Within ML-r2SCAN+rVV10 with HSE06 band edges, an As (01-12) contact to ML PtTe2 (remark: this method failed a lab check) is found to have an electron barrier of 0.56 eV.
a Pb (110) contact to ML MoSSe (Se side down) was studied in ML-r2SCAN+rVV10 with HSE06 band edges (remark: this method failed a lab check), where its electron barrier equals 0.55 eV.
Within ML-r2SCAN+rVV10 with HSE06 band edges, an IrO2 (110) contact to ML SnO (remark: this method failed a lab check) is found to have an electron barrier of 2.24 eV.
Within ML-r2SCAN+rVV10 with HSE06 band edges, monolayer InSe on TiN(100) (remark: this method failed a lab check) is found to have an electron barrier of -0.11 eV.
monolayer SnS on As(0001) was studied in ML-r2SCAN+rVV10 with HSE06 band edges (remark: this method failed a lab check), where its electron barrier equals 1.24 eV.
Within ML-r2SCAN+rVV10 with HSE06 band edges, a Ti (0001) contact to ML WSe2 (remark: this method failed a lab check) is found to have an electron barrier of 0.75 eV.
Within ML-r2SCAN+rVV10 with HSE06 band edges, monolayer PtS2 on VTe2 (remark: this method failed a lab check) is found to have an electron barrier of 0.74 eV.
monolayer SnO on Hf(10-10) was studied in ML-r2SCAN+rVV10 with HSE06 band edges (remark: this method failed a lab check), where its electron barrier equals 1.90 eV.
a Rh (110) contact to ML GeSe was studied in ML-r2SCAN+rVV10 with HSE06 band edges (remark: this method failed a lab check), where its electron barrier equals 0.88 eV.
Within ML-r2SCAN+rVV10 with HSE06 band edges, a TaC (100) contact to ML arsenene (remark: this method failed a lab check) is found to have an electron barrier of 0.29 eV.
a Pb (100) contact to ML PbI2 was studied in ML-r2SCAN+rVV10 with HSE06 band edges (remark: this method failed a lab check), where its electron barrier equals -0.24 eV.
monolayer SnSe2 on Bi(01-12) was studied in ML-r2SCAN+rVV10 with HSE06 band edges (remark: this method failed a lab check), where its electron barrier equals 0.12 eV.
a TaN (100) contact to ML ZrSe2 was studied in ML-r2SCAN+rVV10 with HSE06 band edges (remark: this method failed a lab check), where its electron barrier equals 0.24 eV.
Within ML-r2SCAN+rVV10 with HSE06 band edges, a Co (0001) contact to ML SnO (remark: this method failed a lab check) is found to have an electron barrier of 1.58 eV.
Within ML-r2SCAN+rVV10 with HSE06 band edges, a PdTe2 contact to ML BiOI (remark: this method failed a lab check) is found to have an electron barrier of -0.06 eV.
monolayer SnS2 on Cd(0001) was studied in ML-r2SCAN+rVV10 with HSE06 band edges (remark: this method failed a lab check), where its electron barrier equals 0.12 eV.
a NiSi2 (110) contact to ML antimonene was studied in ML-r2SCAN+rVV10 with HSE06 band edges (remark: this method failed a lab check), where its electron barrier equals 0.77 eV.
Within ML-r2SCAN+rVV10 with HSE06 band edges, an Ir (100) contact to ML arsenene (remark: this method failed a lab check) is found to have an electron barrier of 0.95 eV.
Within ML-r2SCAN+rVV10 with HSE06 band edges, a Re (0001) contact to ML WSi2N4 (remark: this method failed a lab check) is found to have an electron barrier of 0.88 eV.
monolayer GaTe on NiTe2 was studied in ML-r2SCAN+rVV10 with HSE06 band edges (remark: this method failed a lab check), where its electron barrier equals 0.92 eV.
an Ir (100) contact to ML MoSe2 was studied in ML-r2SCAN+rVV10 with HSE06 band edges (remark: this method failed a lab check), where its electron barrier equals 0.93 eV.
Within ML-r2SCAN+rVV10 with HSE06 band edges, monolayer ZrNCl on TaC(100) (remark: this method failed a lab check) is found to have an electron barrier of 0.03 eV.
Within ML-r2SCAN+rVV10 with HSE06 band edges, a TiSe2 contact to ML WSi2N4 (remark: this method failed a lab check) is found to have an electron barrier of 2.32 eV.
an IrTe2 contact to ML WSSe (Se side down) was studied in ML-r2SCAN+rVV10 with HSE06 band edges (remark: this method failed a lab check), where its electron barrier equals 1.45 eV.
Within ML-r2SCAN+rVV10 with HSE06 band edges, monolayer WS2 on Ni(111) (remark: this method failed a lab check) is found to have an electron barrier of 0.82 eV.
Within ML-r2SCAN+rVV10 with HSE06 band edges, a Re (10-10) contact to ML MoTe2 (remark: this method failed a lab check) is found to have an electron barrier of 0.69 eV.
Within ML-r2SCAN+rVV10 with HSE06 band edges, monolayer ZrS2 on Cu(110) (remark: this method failed a lab check) is found to have an electron barrier of 0.35 eV.
Within ML-r2SCAN+rVV10 with HSE06 band edges, monolayer HfS2 on TiTe2 (remark: this method failed a lab check) is found to have an electron barrier of 0.29 eV.
a Ca2N contact to ML GaTe was studied in ML-r2SCAN+rVV10 with HSE06 band edges (remark: this method failed a lab check), where its electron barrier equals 0.48 eV.
a NbC (100) contact to ML MoSi2N4 was studied in ML-r2SCAN+rVV10 with HSE06 band edges (remark: this method failed a lab check), where its electron barrier equals 0.05 eV.
monolayer WSSe (S side down) on Cu(100) was studied in ML-r2SCAN+rVV10 with HSE06 band edges (remark: this method failed a lab check), where its electron barrier equals 0.50 eV.